A fitted model's guesses for known or invented materials (not calculations)

AgTaMoO6 (space group R3) was studied in ML-DFT (r2SCAN), where its estimated smallest same-k valence-to-conduction gap with SOC equals 1.95 eV. Within ML-hybrid DFT (HSE06), RbLi2SbSe4 (space group I-42m) is found to have an estimated smallest same-k valence-to-conduction gap with SOC of 2.31 eV. Cs2TlIBr2 (space group P-3m1) was studied in ML-hybrid DFT (HSE06), where its estimated smallest same-k valence-to-conduction gap with SOC equals 3.83 eV. Within ML-DFT (r2SCAN), KIn3F10 (space group Pmma) is found to have an estimated smallest same-k valence-to-conduction gap with SOC of 4.75 eV. CsNaSr₂Cl₆ (space group P1) was studied in ML-hybrid DFT (HSE06), where its estimated smallest same-k valence-to-conduction gap with SOC equals 6.41 eV. CsSnAsSe (space group P3m1) was studied in ML-hybrid DFT (HSE06), where its estimated smallest same-k valence-to-conduction gap with SOC equals 0.89 eV. NaK3HfTe4 (space group P-1) was studied in ML-r²SCAN+rVV10, where its estimated smallest same-k valence-to-conduction gap with SOC equals 2.38 eV. KV2SbO8 (space group C2/m) was studied in ML-DFT (r2SCAN), where its estimated smallest same-k valence-to-conduction gap with SOC equals 3.43 eV. Within ML-hybrid DFT (HSE06), Rb₆SrCl₈ (space group Fm-3m) is found to have an estimated smallest same-k valence-to-conduction gap with SOC of 6.29 eV. Rb₆AlSb₃ (space group P2₁/m) was studied in ML-hybrid DFT (HSE06), where its estimated smallest same-k valence-to-conduction gap with SOC equals 1.08 eV. Within ML-r²SCAN+rVV10, Ca₃Sb₂ (space group P-3m1) is found to have an estimated smallest same-k valence-to-conduction gap with SOC of 1.58 eV. Na₄SmTl₂Se₂S₁₃ (space group C2/c) was studied in ML-hybrid DFT (HSE06) (remark: 4f levels left out), where its estimated smallest same-k valence-to-conduction gap with SOC equals 1.93 eV. Within ML-r²SCAN+rVV10, RbBa₄As₃O (space group I4/mcm) is found to have an estimated smallest same-k valence-to-conduction gap with SOC of 1.41 eV. Within ML-DFT (r2SCAN), TlGaGeS₃ (space group P2₁/m) is found to have an estimated smallest same-k valence-to-conduction gap with SOC of 1.09 eV. ZnGa₂HfS₆ (space group C2/m) was studied in ML-hybrid DFT (HSE06), where its estimated smallest same-k valence-to-conduction gap with SOC equals 2.32 eV. Li2CdZrF8 (space group I-4) was studied in ML-hybrid DFT (HSE06), where its estimated smallest same-k valence-to-conduction gap with SOC equals 8.21 eV.